{"formula": "La2W4O15", "sg": "P21/c", "xc": "ML-r2SCAN meta-GGA", "formation energy with spin-orbit coupling [eV/atom]": -2.73}
{"formula": "Gd4AuGeC2", "sg": "P-6m2", "xc": "ML-r2SCAN meta-GGA", "resistivity times mean free path [×10⁻¹⁶ Ω m²]": 32.3}